Crystal	Space group	Functional	Reflectance (633 nm) [%]
In5Ru4Mn	P4/mmm	ML-r²SCAN	48.0